Output of a DFT surrogate:

formula	space group	system	method	remark	result
BaCs$_{8}$Mg$_{3}$Si$_{4}$Te$_{16}$	R-3m	-	ML-DFT-HSE06	-	estimated bandgap 2.1 eV
NbO$_{4}$Sc	Pnc2	tungsten replacing niobium (W$_{Nb}$)	ML-DFT-HSE06	further charges may be stable	acceptor ionization energy (0/-1) 4.5 eV
Cs$_{2}$MnSe$_{2}$	Ibam	-	ML-r2SCAN+rVV10 and HSE06	-	low-frequency dielectric constant 7
Co$_{3}$Hf$_{2}$Si$_{4}$	P-1	-	ML-DFT-r2SCAN	-	ω$_{p}$ 2.4 eV
melt-quenched amorphous Ga$_{0.28}$Sb$_{0.72}$	-	-	ML-r2SCAN with HSE06's shift	a learned potential made the glass; this method failed a lab check	estimated Tauc gap 0.4 eV
Ge$_{2}$InSb	I-42d	-	ML-DFT-HSE06	-	estimated bandgap 0.0 eV
Er/SiGe(100) interface	-	-	ML-r2SCAN with HSE06 band edges	this method failed a lab check; 4f levels left out	E$_{c}$ − E$_{F}$ at the interface 0.2 eV
O$_{6}$PbPt$_{2}$	C2/m	lead interstitial (Pb$_{i}$)	ML-DFT-HSE06	further charges may be stable	charge-state transition level (+1/0) referenced to the VBM 1.7 eV
melt-quenched amorphous Ge$_{0.21}$Sb$_{0.24}$Se$_{0.55}$	-	-	ML-r2SCAN+rVV10	a learned potential made the glass	dens. 4.9 g/cm³
Mg7ZnIn12	P-1	-	ML-DFT-r2SCAN	-	ω$_{p}$ 6.2 eV
interface of InGaAs (In fraction 0.625) with AlAsP (P fraction 0.9375), pseudomorphic on GaP(001)	-	-	ML-HSE06 + spin-orbit coupling	this method failed a lab check	E$_{v}$(In$_{0.625}$Ga$_{0.375}$As) - E$_{v}$(AlAs$_{0.0625}$P$_{0.9375}$) 1.4 eV
S$_{2}$TeZn$_{3}$	Cc	tellurium interstitial (Te$_{i}$)	ML-r2SCAN with HSE06 band edges	further charges may be stable	charge-state transition level (+1/0) referenced to the VBM 0.7 eV
Al$_{2}$BiSb	I-42d	tin replacing bismuth (Sn$_{Bi}$), growth conditions giving the lowest defect formation energy	ML-r2SCAN+rVV10 with HSE06 band edges	further charges may be stable	defect formation energy E^f for a mid-gap Fermi level 0.2 eV
ScAs/Ge(110) interface	-	-	ML-DFT-r2SCAN	-	interface energy per unit area 0.8 J m⁻²
ordered Mg$_{0.5}$Zn$_{0.5}$Te	Cm	gold replacing magnesium (Au$_{Mg}$), growth conditions giving the lowest defect formation energy	ML-r2SCAN+rVV10 with HSE06 band edges	further charges may be stable	defect formation energy E^f for a mid-gap Fermi level 0.5 eV
Ca$_{2}$Ni$_{2}$Si$_{2}$Zn$_{3}$Zr (100)	P-42m	-	ML-DFT-r2SCAN	-	WF 3.7 eV
CsHoSe$_{3}$Zn	Cmcm	vacant selenium site (Va$_{Se}$)	ML-DD-RSH-CAM	further charges may be stable; 4f levels left out	acceptor ionization energy (0/-1) 3.3 eV
bilayer MnAuS3	-	-	ML-r2SCAN+rVV10	this method failed a lab check	ideal work of separation 0.35 J m⁻²
CoCs$_{3}$O$_{4}$	P2$_{1}$3	diffusion of interstitial cobalt, ion charge: 1, path: the easiest	ML-r2SCAN+U on a learned potential's paths	-	E$_{m}$ 0.8 eV
ZnAl4P4S	R3m	-	ML-DFT-HSE06	-	formation energy per atom -0.8 eV atom⁻¹
GaIr$_{2}$Lu$_{2}$Mg$_{2}$Sc$_{2}$Zn (11-1)	C2/c	-	ML-DFT-r2SCAN	-	WF 3.3 eV
Cs3In2As3	Cmme	-	ML-DFT-r2SCAN	-	estimated bandgap 1.1 eV
Ag$_{2}$RbSe$_{2}$	I4/mmm	neutral vacant selenium site (Va$_{Se}$), Se-rich growth conditions	ML-DFT-r2SCAN	-	E$_{form}$ 0.9 eV
C$_{16}$H$_{15}$Br$_{3}$S$_{2}$	P-1	-	ML-r2SCAN+rVV10	-	conduction-band effective mass 5 m0
Mg$_{3}$O$_{5}$Sn	Cmcm	-	ML-DFT-r2SCAN	without LO-TO splitting	highest optical phonon frequency at Γ 716 cm^-1
Li$_{2}$Ni$_{2}$NpRaSe$_{6}$	P6$_{3}$/m	-	ML-r2SCANh	-	electronic contribution to the dielectric constant 7.0
As$_{2}$F$_{12}$Pb	P-4m2	-	ML-r2SCAN+rVV10	-	conduction-band effective mass 1.2 m0
Er$_{2}$GaHg$_{3}$	P3m1	-	ML-DFT-r2SCAN	-	intrinsic resistivity at 300 K 76 uOhm cm
CoGeIrMn	F-43m	-	ML-DFT-PBEsol	-	intrinsic resistivity at 300 K 18 uOhm cm
Cu$_{3}$Au(111)/PtS$_{2}$ monolayer	-	-	ML-r2SCAN+rVV10 with HSE06 band edges	this method failed a lab check	E$_{c}$ − E$_{F}$ at the interface 1.0 eV
Cs$_{2}$O$_{4}$SiSr	Pca2$_{1}$	-	ML-DFT-HSE06	-	estimated bandgap 5.1 eV
HfS$_{2}$	P6$_{3}$/mmc	arsenic replacing sulfur (As$_{S}$), growth conditions giving the lowest defect formation energy	ML-r2SCAN+rVV10 with HSE06 band edges	further charges may be stable	defect formation energy E^f for a mid-gap Fermi level 1.7 eV